Machine-learning estimates, not calculations

Calculations on P6/mmm ScB2(0001) on top of Fm-3m Ar(111) with ML-predicted r2SCAN+rVV10 (remark: this method failed a lab check: work of separation) yield a work of separation of 0.3 J m-2.
Calculations on Fd-3m LaMg2(100) on top of I-4 ZnAl2Te4(100) with ML-predicted r2SCAN+rVV10 (remark: this method failed a lab check: work of separation) yield a work of separation of 1.6 J m-2.
With ML-predicted r2SCAN+rVV10, we obtain for Pm-3m SrTiO3(110) on top of P2_1/c Sr2B2O5(100) a work of separation of 0.9 J m-2.
With ML-predicted r2SCAN+rVV10, we obtain for F-43m BP(110) on top of F-43m ZnTe(110) a work of separation of 0.7 J m-2.
Calculations on I4/m Ti5Te4(110) on top of Pm-3m TbMg(100) with ML-predicted r2SCAN+rVV10 yield a work of separation of 1.8 J m-2.
With ML-predicted r2SCAN+rVV10, we obtain for Pm-3m TmIn3(111) on P63mc ZnO(0001)B (remark: this method failed a lab check: work of separation) a work of separation of 2.5 J m-2.
Calculations on I4/m Ti4O5(001) on top of P-3m1 Ni2In3(01-11) with ML-predicted r2SCAN+rVV10 yield a work of separation of 1.5 J m-2.
With ML-predicted r2SCAN+rVV10, we obtain for Ag(111) on TiO2-ended SrTiO3(001) (cubic perovskite structure) (remark: this method failed a lab check: a work of adhesion's change between two substrates) a work of separation of 0.9 J m-2.
With ML-predicted r2SCAN+rVV10, we obtain for P6_3/mmc Ti3Al(10-10) on top of I4/mcm Pt3Ge(211) a work of separation of 5.3 J m-2.
With ML-predicted r2SCAN+rVV10, we obtain for Fm-3m Co2FeAl(110) on top of Fm-3m Rb2O(111) (remark: this method failed a lab check: work of separation) a work of separation of 0.6 J m-2.
Calculations on Ir(001) bonded to ζ-Fe2N-structured Mo2C(111) with ML-predicted r2SCAN+rVV10 (remark: this method has passed no lab check, and failed one on pairs that react) yield a work of separation of 4.6 J m-2.
Calculations on Fd-3m NdPt2(110) on top of Cmc2_1 Sr2Nb2O7(010) with ML-predicted r2SCAN+rVV10 (remark: this method failed a lab check: work of separation) yield a work of separation of 1.4 J m-2.
Calculations on P6_3/mmc Mg(0001) on top of P6_3mc ZnO(0001)B with ML-predicted r2SCAN+rVV10 (remark: this method failed a lab check: work of separation) yield a work of separation of 2.3 J m-2.
With ML-predicted r2SCAN+rVV10, we obtain for Cmcm HfTe5(021) on top of P-6m2 WC(10-11) a work of separation of 2.1 J m-2.
With ML-predicted r2SCAN+rVV10, we obtain for I4/mcm Hf2Si(101) on top of I-42m Cu2ZnGeSe4(101) (remark: this method failed a lab check: work of separation) a work of separation of 2.7 J m-2.
With ML-predicted r2SCAN+rVV10, we obtain for Cmcm ZrSi2(010) on Fm-3m AgBr(100) (remark: this method failed a lab check: work of separation) a work of separation of 1.6 J m-2.
With ML-predicted r2SCAN+rVV10, we obtain for Fm-3m ScB12(111) on top of P6_3/mmc WB2(0001) a work of separation of 8.6 J m-2.
With ML-predicted r2SCAN+rVV10, we obtain for Fm-3m Ni(110) on top of I4/mmm XeF2(101) (remark: this method failed a lab check: work of separation) a work of separation of 2.6 J m-2.
With ML-predicted r2SCAN+rVV10, we obtain for I41md NbP(001) on Fm-3m SrS(100) (remark: this method failed a lab check: work of separation) a work of separation of 1.3 J m-2.
With ML-predicted r2SCAN+rVV10, we obtain for Im-3m Mo(111) on top of Fd-3m TiW(111) [bcc (111)] a work of separation of 7.4 J m-2.
With ML-predicted r2SCAN+rVV10, we obtain for Fm-3m Rh(100) on R-3m NaN3(01-12) (remark: this method failed a lab check: work of separation) a work of separation of 0.9 J m-2.
Calculations on P-3m1 Pd3P2S8(0001) on top of P6_3mc InN(10-10) with ML-predicted r2SCAN+rVV10 yield a work of separation of 0.4 J m-2.
With ML-predicted r2SCAN+rVV10, we obtain for I4/m Nb5Te4(110) on top of Fm-3m PaN(100) a work of separation of 1.5 J m-2.
With ML-predicted r2SCAN+rVV10, we obtain for Cd(0001) bonded to C40-structured VSi2(11−21) (remark: this method has passed no lab check, and failed one on pairs that react) a work of separation of 1.4 J m-2.